Estimated by a model fitted to DFT

crystal & method & remark & result \\
\hline
FeB-type ZrGe(001) with a hexagonal Ti$_2$AlC(0001) overlayer & ML-r²SCAN+rVV10 & - & separation work 3.6 J/m^2 \\
rhombohedral Bi$_2$Te$_2$S(0001) with a cubic TaN(100) overlayer & ML-r²SCAN+rVV10 & this method failed a lab check: work of separation & separation work 0.76 J/m^2 \\
tetragonal FePt(100) with a hexagonal Ti$_3$Se$_4$(10-10) overlayer & ML-r²SCAN+rVV10 & - & separation work 2.76 J/m^2 \\
hexagonal GaN(0001)A with a fcc Ni(111) overlayer & ML-r²SCAN+rVV10 & this method failed a lab check: work of separation & separation work 3.42 J/m^2 \\
Ba(110)/ZnAl$_2$O$_4$(001) interface & ML-r²SCAN+rVV10 & this method failed a lab check: a work of adhesion's change between two substrates & ideal work of separation (W$_{sep}$) 1.46 J/m^2 \\
bcc Cs(100) with a tetragonal WB(001) overlayer & ML-r²SCAN+rVV10 & - & separation work 0.92 J/m^2 \\
MAX-phase Ti$_2$GaN(0001) with a cubic MgAu(110) overlayer & ML-r²SCAN+rVV10 & - & separation work 3.44 J/m^2 \\
cubic Si(100) with a B2 TiRe(100) overlayer & ML-r²SCAN+rVV10 & this method failed a lab check: work of separation & separation work 5.15 J/m^2 \\